Estimates for ideal, clean interfaces

ThGe(100) on top of cubic GaN(100) | ML-predicted r²SCAN+rVV10 (remark: this method failed a lab check: work of separation) | work of separation: 3.69 J/m²
Fd-3m TiW(100) [bcc (100)] on Fm-3m TaN(100) | ML-predicted r²SCAN+rVV10 | work of separation: 5.44 J/m²
P4/nmm ZrSiSe(001) on R-3m HgIn(01-12) | ML-predicted r²SCAN+rVV10 | work of separation: 0.53 J/m²
TmIn3(111) on top of PdTe(0001) | ML-predicted r²SCAN+rVV10 | work of separation: 2.07 J/m²
TiO2(110) (P4_2/mnm) on top of BaHCl(001) | ML-predicted r²SCAN+rVV10 | work of separation: 0.41 J/m²
RuO2(110) on top of cubic GaN(110) | ML-predicted r²SCAN+rVV10 (remark: this method failed a lab check: work of separation) | work of separation: 0.98 J/m²
MgAg(111) on top of Ru(10-11) | ML-predicted r²SCAN+rVV10 | work of separation: 3.05 J/m²
P4/nmm HfSiS(001) on Pnnm CrB4(100) | ML-predicted r²SCAN+rVV10 | work of separation: 2.35 J/m²
film of Pb(111) on Mo-terminated MoB2(0001) | ML-predicted r²SCAN+rVV10 (remark: this method has passed no lab check, and failed one on pairs that react) | work of separation: 2.52 J/m²
P4/mmm FeNi(001) on Cmcm InVO4(011) | ML-predicted r²SCAN+rVV10 (remark: this method failed a lab check: work of separation) | work of separation: 1.94 J/m²
Sc(0001) on Ta2Si(101) (CuAl2 structure) | ML-predicted r²SCAN+rVV10 (remark: this method has passed no lab check, and failed one on pairs that react) | work of separation: 3.48 J/m²
ScSe(100) on top of Pd4Se(110) | ML-predicted r²SCAN+rVV10 | work of separation: 2.77 J/m²
ScPt(110) on top of LiZnN(110) | ML-predicted r²SCAN+rVV10 (remark: this method failed a lab check: work of separation) | work of separation: 3.35 J/m²
P4/nmm ZrS(001) on P-6m2 TaN(10-11) | ML-predicted r²SCAN+rVV10 | work of separation: 2.21 J/m²
NbRh3(110) on top of SnO2(110) | ML-predicted r²SCAN+rVV10 (remark: this method failed a lab check: work of separation) | work of separation: 2.1 J/m²
PdAs2(100) on top of cubic TaN(100) | ML-predicted r²SCAN+rVV10 | work of separation: 1.98 J/m²
Mo2GaC(0001) on top of YIr2(100) | ML-predicted r²SCAN+rVV10 | work of separation: 4.75 J/m²
hexagonal CdS(10-10) on top of ZnF2(110) | ML-predicted r²SCAN+rVV10 | work of separation: 0.87 J/m²
film of Cu(001) on SrO(001) | ML-predicted r²SCAN+rVV10 (remark: this method failed a lab check: a work of adhesion's change between two substrates) | work of separation: 0.98 J/m²
Cs(100) on top of CsBr(110) | ML-predicted r²SCAN+rVV10 (remark: this method failed a lab check: work of separation) | work of separation: 0.25 J/m²
CaCO3(0001) on top of OsP2(010) | ML-predicted r²SCAN+rVV10 | work of separation: 0.87 J/m²
film of Sr(001) on ZrSiO4(101) | ML-predicted r²SCAN+rVV10 (remark: this method failed a lab check: a work of adhesion's change between two substrates) | work of separation: 1.39 J/m²
Pnma PtSi(100) on Pm-3n Nb3Ge(100) | ML-predicted r²SCAN+rVV10 | work of separation: 3.81 J/m²
MoC(10-10) on top of Nb3S4(10-10) | ML-predicted r²SCAN+rVV10 | work of separation: 2.21 J/m²